| Compound | Theory | Remark | Result |
|---|---|---|---|
| AlSb/AlxGa1−xSb (x = 0.9375) heterojunction, coherently strained to (001)-oriented InAs | ML-HSE06+SOC | this method failed a lab check | CBO (Al0.9375Ga0.0625Sb − AlSb) 0.00 eV |
| Hg0.375Zn0.625Se/In0.875Ga0.125As0.125P0.875 on ZnTe(110) | ML-HSE06+SOC | this method failed a lab check | CBO (In0.875Ga0.125As0.125P0.875 − Hg0.375Zn0.625Se) 0.24 eV |
| AlAs1−xSbx (x = 0.3125)/InxAl1−xAs (x = 0.4375) heterojunction, coherently strained to (001)-oriented In0.25Al0.75As | ML-HSE06+SOC | this method failed a lab check | CBO (In0.4375Al0.5625As − AlAs0.6875Sb0.3125) -0.09 eV |
| CdS/InP1−xSbx (x = 0.1875) heterojunction, coherently strained to (001)-oriented InP | ML-HSE06+SOC | this method failed a lab check | CBO (InP0.8125Sb0.1875 − CdS) 0.11 eV |
| InxGa1−xAs (x = 0.4375)/AlxGa1−xAs (x = 0.375) heterojunction, coherently strained to (001)-oriented In0.4375Ga0.5625P | ML-HSE06+SOC | this method failed a lab check | CBO (Al0.375Ga0.625As − In0.4375Ga0.5625As) 0.65 eV |
| Cd0.4375Mg0.5625Se0.625Te0.375/In0.6875Al0.3125As0.625Sb0.375 heterojunction, coherently strained to (001)-oriented InAs | ML-HSE06+SOC | this method failed a lab check | CBO (In0.6875Al0.3125As0.625Sb0.375 − Cd0.4375Mg0.5625Se0.625Te0.375) -0.36 eV |
| Al0.0625Ga0.9375As/In0.25Al0.625Ga0.125As on GaAs(001) | ML-HSE06+SOC | this method failed a lab check | CBO (In0.25Al0.625Ga0.125As − Al0.0625Ga0.9375As) 0.22 eV |
| In0.3125Ga0.6875As0.75Sb0.25/In0.6875Al0.25Ga0.0625P heterojunction, coherently strained to (001)-oriented Zn0.625Cd0.375Se | ML-HSE06+SOC | this method failed a lab check | CBO (In0.6875Al0.25Ga0.0625P − In0.3125Ga0.6875As0.75Sb0.25) 0.47 eV |
| GaAs1−xSbx (x = 0.625)/AlAs heterojunction, coherently strained to (001)-oriented InP | ML-HSE06+SOC | this method failed a lab check | CBO (AlAs − GaAs0.375Sb0.625) 0.02 eV |
| AlxGa1−xAs (x = 0.25)/In0.6875Ga0.3125As0.375P0.625 heterojunction, coherently strained to (001)-oriented InP | ML-HSE06+SOC | this method failed a lab check | CBO (In0.6875Ga0.3125As0.375P0.625 − Al0.25Ga0.75As) -0.23 eV |
| In0.75Al0.25As0.3125P0.125Sb0.5625/ZnxCd1−xTe (x = 0.375) heterojunction, coherently strained to (110)-oriented CdTe | ML-HSE06+SOC | this method failed a lab check | CBO (Zn0.375Cd0.625Te − In0.75Al0.25As0.3125P0.125Sb0.5625) 0.74 eV |
| Si0.53125Ge0.375Sn0.09375/In0.3125Al0.6875As0.5625Sb0.4375 heterojunction, coherently strained to (110)-oriented Ge | ML-HSE06+SOC | this method failed a lab check | CBO (In0.3125Al0.6875As0.5625Sb0.4375 − Si0.53125Ge0.375Sn0.09375) 0.05 eV |
| InxGa1−xAs (x = 0.875)/InxAl1−xSb (x = 0.25) heterojunction, coherently strained to (001)-oriented InP | ML-HSE06+SOC | this method failed a lab check | CBO (In0.25Al0.75Sb − In0.875Ga0.125As) 0.99 eV |
| Hg0.375Zn0.625S/Cd0.4375Mg0.5625S0.8125Se0.1875 on In0.5Al0.5As(001) | ML-HSE06+SOC | this method failed a lab check | CBO (Cd0.4375Mg0.5625S0.8125Se0.1875 − Hg0.375Zn0.625S) 0.74 eV |
| In0.5Ga0.5As0.9375Sb0.0625/InP heterojunction, coherently strained to (001)-oriented GaAs | ML-HSE06+SOC | this method failed a lab check | CBO (InP − In0.5Ga0.5As0.9375Sb0.0625) 0.23 eV |
| Hg0.375Cd0.625S0.3125Te0.6875/CdSe1−xTex (x = 0.625) heterojunction, coherently strained to (001)-oriented CdTe | ML-HSE06+SOC | this method failed a lab check | CBO (CdSe0.375Te0.625 − Hg0.375Cd0.625S0.3125Te0.6875) 0.41 eV |
| AlxIn1−xN (x = 0.4375)/AlxGa1−xN (x = 0.75) heterojunction, coherently strained to (10−10)-oriented ZnO | ML-HSE06+SOC | this method failed a lab check | CBO (Al0.75Ga0.25N − Al0.4375In0.5625N) 1.35 eV |
| InxGa1−xSb (x = 0.4375)/InxAl1−xSb (x = 0.625) heterojunction, coherently strained to (001)-oriented GaSb | ML-HSE06+SOC | this method failed a lab check | CBO (In0.625Al0.375Sb − In0.4375Ga0.5625Sb) 0.39 eV |
| AlxGa1−xAs (x = 0.875)/AlxGa1−xAs (x = 0.3125) heterojunction, coherently strained to (001)-oriented GaAs | ML-HSE06+SOC | this method failed a lab check | CBO (Al0.3125Ga0.6875As − Al0.875Ga0.125As) 0.08 eV |
| InP/Si0.1875Ge0.75Sn0.0625 on GaAs(110) | ML-HSE06+SOC | this method failed a lab check | CBO (Si0.1875Ge0.75Sn0.0625 − InP) 0.04 eV |
| Si1−xGex (x = 0.84375)/AlP heterojunction, coherently strained to (001)-oriented Si0.34375Ge0.65625 | ML-HSE06+SOC | this method failed a lab check | CBO (AlP − Si0.15625Ge0.84375) -0.54 eV |
| In0.375Ga0.625As0.8125Sb0.1875/MgS1−xSex (x = 0.125) heterojunction, coherently strained to (001)-oriented InP | ML-HSE06+SOC | this method failed a lab check | CBO (MgS0.875Se0.125 − In0.375Ga0.625As0.8125Sb0.1875) 1.06 eV |
| Hg0.625Mg0.375S0.8125Se0.1875/MgS heterojunction, coherently strained to (001)-oriented InP | ML-HSE06+SOC | this method failed a lab check | CBO (MgS − Hg0.625Mg0.375S0.8125Se0.1875) 1.72 eV |
| Hg0.1875Zn0.8125S0.125Te0.875/Zn0.6875Mg0.3125S0.5625Se0.4375 heterojunction, coherently strained to (110)-oriented Ge | ML-HSE06+SOC | this method failed a lab check | CBO (Zn0.6875Mg0.3125S0.5625Se0.4375 − Hg0.1875Zn0.8125S0.125Te0.875) 0.09 eV |
| AlP/GaAs1−xPx (x = 0.4375) heterojunction, coherently strained to (001)-oriented GaAs0.9375Sb0.0625 | ML-HSE06+SOC | this method failed a lab check | CBO (GaAs0.5625P0.4375 − AlP) 0.54 eV |
| Al0.25Ga0.75As0.875P0.125/AlP heterojunction, coherently strained to (001)-oriented AlAs0.8125Sb0.1875 | ML-HSE06+SOC | this method failed a lab check | CBO (AlP − Al0.25Ga0.75As0.875P0.125) -0.43 eV |
| Si1−xGex (x = 0.4375)/Si1−xGex (x = 0.71875) heterojunction, coherently strained to (001)-oriented Si0.3125Ge0.6875 | ML-HSE06+SOC | this method failed a lab check | CBO (Si0.28125Ge0.71875 − Si0.5625Ge0.4375) 0.28 eV |
| AlAs1−xSbx (x = 0.875)/Al0.875Ga0.125As0.0625Sb0.9375 heterojunction, coherently strained to (001)-oriented InAs | ML-HSE06+SOC | this method failed a lab check | CBO (Al0.875Ga0.125As0.0625Sb0.9375 − AlAs0.125Sb0.875) 0.03 eV |
| GaAs/In0.875Al0.125P on In0.25Al0.75As(001) | ML-HSE06+SOC | this method failed a lab check | CBO (In0.875Al0.125P − GaAs) 0.15 eV |
| In0.0625Al0.25Ga0.6875N/AlxGa1−xN (x = 0.25) heterojunction, coherently strained to (0001)-oriented GaN | ML-HSE06+SOC | this method failed a lab check | CBO (Al0.25Ga0.75N − In0.0625Al0.25Ga0.6875N) 0.19 eV |
| AlP/Al0.1875Ga0.8125As0.25P0.75 heterojunction, coherently strained to (001)-oriented AlAs0.375Sb0.625 | ML-HSE06+SOC | this method failed a lab check | CBO (Al0.1875Ga0.8125As0.25P0.75 − AlP) 0.15 eV |
| InAs1−xSbx (x = 0.125)/In0.1875Al0.125Ga0.6875Sb heterojunction, coherently strained to (001)-oriented In0.125Al0.875Sb | ML-HSE06+SOC | this method failed a lab check | CBO (In0.1875Al0.125Ga0.6875Sb − InAs0.875Sb0.125) 0.86 eV |